# A fitted model's guesses for known or invented materials (not simulated directly)

With ML-HSE, we obtain for strontium-site praseodymium (PrSr) in SrCuScSe2S (space group Cmcm, orthorhombic) (remark: further charges may be stable; 4f levels left out) a donor level (+/0) above Ev of 1.6 eV.

Calculations on a copper-on-phosphorus antisite defect (CuP) in CuTi(PO4)2 (space group P21/m, monoclinic) with ML-DD-RSH-CAM (remark: further charges may be stable) yield a donor level (+/0) above Ev of 1.6 eV.

With ML-r2SCAN with HSE06 band edges, we obtain for oxygen-site fluorine (FO) in SrLu2O4 (space group Pnma, orthorhombic) (remark: further charges may be stable) a donor level (+/0) above Ev of 5.2 eV.

With ML-DD-RSH-CAM, we obtain for Dy on the Ru site in Ba₂Ru₃O₈ (space group C2/m) (remark: further charges may be stable; 4f levels left out) a donor level (+/0) above Ev of 1.1 eV.

With ML-HSE, we obtain for chlorine-site sulfur (SCl) in CdC4N2H4Cl2 (space group C2/m, monoclinic) (remark: further charges may be stable) a donor level (+/0) above Ev of 1.6 eV.

Calculations on O vacancy in CuAlO2 (space group R-3m) with ML-r2SCAN with HSE06 band edges (remark: further charges may be stable) yield a donor level (+/0) above Ev of 1.0 eV.

Calculations on a selenium-on-silver antisite defect (SeAg) in AgRhSe2 (space group P63/mmc, hexagonal) with ML-DD-RSH-CAM (remark: further charges may be stable) yield a donor level (+/0) above Ev of 0.6 eV.

Calculations on N on O's site in SrAl2(P2O7)2 (space group P-1) with ML-r2SCAN with HSE06 band edges (remark: further charges may be stable) yield a donor level (+/0) above Ev of 0.9 eV.

Calculations on Mn on the Y site in Sr₆Y₂Ga₄O₁₅ (space group C2) with ML-HSE (remark: further charges may be stable) yield a donor level (+/0) above Ev of 1.4 eV.

Calculations on oxygen-site tellurium (TeO) in Ba5As2O2 (space group Fmmm, orthorhombic) with ML-DD-RSH-CAM (remark: further charges may be stable) yield a donor level (+/0) above Ev of 0.4 eV.

Calculations on interstitial tellurium (Te(i)) in As2TeS2 (space group P-1, triclinic) with ML-r2SCAN with HSE06 band edges (remark: further charges may be stable) yield a donor level (+/0) above Ev of 0.6 eV.

With ML-r2SCAN with HSE06 band edges, we obtain for oxygen-site chlorine (ClO) in Cr2Sn(BO3)2F2 (space group I41/amd, tetragonal) (remark: further charges may be stable) a donor level (+/0) above Ev of 2.2 eV.

Calculations on chlorine-site sulfur (SCl) in WO2Cl2 (space group Pmc21, orthorhombic) with ML-HSE (remark: further charges may be stable) yield a donor level (+/0) above Ev of 2.0 eV.

Calculations on interstitial Al in BAlAs2 (space group I-42d) with ML-HSE (remark: further charges may be stable) yield a donor level (+/0) above Ev of 1.6 eV.

Calculations on a calcium-on-sulfur antisite defect (CaS) in CaS3 (space group P-421m, tetragonal) with ML-HSE (remark: further charges may be stable) yield a donor level (+/0) above Ev of 0.9 eV.

With ML-r2SCAN+rVV10 with HSE06 band edges, we obtain for a copper-on-titanium antisite defect (CuTi) in TiCuIrSe4 (space group Pm, monoclinic) (remark: further charges may be stable) a donor level (+/0) above Ev of 0.1 eV.

With ML-r2SCAN with HSE06 band edges, we obtain for copper-site zirconium (ZrCu) in CuZnGaSe3 (space group Cm, monoclinic) (remark: further charges may be stable) a donor level (+/0) above Ev of 1.1 eV.

With ML-r2SCAN with HSE06 band edges, we obtain for sulfur-site oxygen (O(S)) in Cu3VS4 (space group P-43m, cubic) (remark: further charges may be stable) a donor level (+/0) above Ev of 0.0 eV.

With ML-HSE, we obtain for Zr on Ac's site in Na2BiAcF8 (space group Pmmm) (remark: further charges may be stable) a donor level (+/0) above Ev of 4.9 eV.

With ML-r2SCAN with HSE06 band edges, we obtain for gallium-site chromium (CrGa) in Ga7AlP8 (space group F-43m, cubic) (remark: further charges may be stable) a donor level (+/0) above Ev of 0.5 eV.

With ML-r2SCAN with HSE06 band edges, we obtain for interstitial nickel (Ni(i)) in ZnNiO2 (space group Cmcm, orthorhombic) (remark: further charges may be stable) a donor level (+/0) above Ev of 2.4 eV.

With ML-r2SCAN+rVV10 with HSE06 band edges, we obtain for interstitial Li in TiS2 (space group R-3m) (remark: further charges may be stable) a donor level (+/0) above Ev of 0.6 eV.

Calculations on interstitial oxygen (O(i)) in ZnTiTa2O8 (space group P2, monoclinic) with ML-r2SCAN with HSE06 band edges (remark: further charges may be stable) yield a donor level (+/0) above Ev of 1.3 eV.

Calculations on Nb on Si's site in BeHgSi2P4 (space group I-4) with ML-HSE (remark: further charges may be stable) yield a donor level (+/0) above Ev of 0.6 eV.